A fitted model's guesses (not first-principles results):

formula  symmetry  case  theory  remark  result
CoPt2Sn4  P2_1/c  -  ML-r²SCAN  -  estimated band gap 0.0 eV
PbAgBr6  P-1  -  ML-r²SCAN  -  electron effective mass 7 m_e
PdCu3  Pm-3m  neutral V_Cu, Cu-rich  ML-r²SCAN  -  formation energy 1.2 eV
Al3Sc(111) on OsO2(110) (rutile structure)  -  -  ML-r²SCAN+rVV10  this method failed a lab check  work of separation 3.7 J/m²
amorphous magnesium tin gallium silicon oxide (Sn/(Mg+Sn+Ga+Si) = 0.36, Ga/(Mg+Sn+Ga+Si) = 0.19, Si/(Mg+Sn+Ga+Si) = 0.07)  -  -  ML-r²SCAN+rVV10  a learned potential made the glass  density 5.0 g/cm³
a-Ge-Ti-Hf-O (cation ratio Ge:Ti:Hf = 58:23:19)  -  -  ML-r²SCAN+rVV10  a learned potential made the glass  density 4.9 g/cm³
Au (100) contact to RuAl2 (111)  -  -  ML-r²SCAN+rVV10 with HSE06 band edges  this method failed a lab check  electron barrier 0.9 eV
NiTl on a-HfO2  -  -  ML-r²SCAN  a learned potential made the glass; this method failed a lab check  effective work function 3.9 eV
a-S-Se-Te-Sb (26 at.% Se, 24 at.% Te and 17 at.% Sb, balance S)  -  -  ML-r²SCAN+rVV10  a learned potential made the glass  Young's modulus 17 GPa
amorphous tantalum silicon oxide (Ta0.86Si0.14O2.43)  -  -  ML-r²SCAN+rVV10  a learned potential made the glass  density 6.7 g/cm³
Li2Ta2O3F6  P3_121  -  ML-r²SCAN  -  hole mass 6 m_e
KMnSb  P4/nmm  -  ML-r²SCAN+rVV10 and HSE06  -  static dielectric constant 10